Please note that all values here are machine-learned estimates of the indicated method's results, not actual calculations or measurements. Some random noise has been added.

Our ML-predicted HSE06 estimate of the binding energy (energy released when two neutral defects form a neutral pair) for an interstitial Sc atom next to Na occupying one Si site in SiGe, ordered as zinc blende (the real alloy is random) is about 3.1 eV.
System: the Pt(001)/rutile-type IrO2(110) junction incorporating 1.3e15 atoms/cm² of B (remark: this method has passed no lab check, and failed one on pairs that react); functional: ML-predicted r2SCAN+rVV10; relaxed film-substrate work of separation: 3.7 J/m².
The ML-predicted HSE06 data give the pair dissociation energy (energy needed to split the neutral pair into isolated neutral defects) for an extra Ta atom between lattice sites paired with the Cu_i defect at nearest-neighbour distance in wurtzite GaN as 1.50 eV.
Evaluating the defect-defect binding energy for a single Be atom replacing Ga and interstitial S side by side in In0.5Ga0.5As, with In and Ga in alternate (001) planes (the real alloy is mostly random) (remark: all defects neutral) with ML-predicted HSE06 gives 0.72 eV.
Going by ML-predicted r2SCAN, the segregation energy (energy change on moving the dopant from inside the semiconductor to its most stable interface site) for an interstitial Sc atom at the plane of contact between Ca5Ge3 and Si(001) (remark: an idealized interface) should be -0.8 eV.
In this work, the association energy (energy released on pairing, with all species neutral) for an interstitial Ru atom with an extra Mo atom between lattice sites as its nearest neighbour in HfO2 (P21/c) at the ML-predicted HSE06 level is about 0.7 eV.
For a defect pair in SiGe with an interstitial Cr atom next to one La atom in place of a host Ge atom, the defect binding energy (pair and separate parts all uncharged, positive means bound) at the ML-predicted HSE06 level of theory is about 1.8 eV.
We report the ML-predicted HSE06 binding energy (cost of moving the two defects far apart, all species neutral) for a pair of adjacent defects in orthorhombic Si2N2O comprising an interstitial Zn atom and P substituting for N as 1.28 eV.
When germanium containing an interstitial Pt atom attached to a cluster of three S substituted next to a vacancy (remark: all defects neutral) is treated with ML-predicted HSE06, the stepwise interstitial binding energy is about 2.1 eV.
Entry for Ag(001) on Ta2B(101) (CuAl2 structure) with 11.5 N atoms per square nanometre between them (remark: not checked against measurements): ML-predicted r2SCAN relaxed work of separation (impurity left on the energetically preferred surface) = 1.0 J/m2.
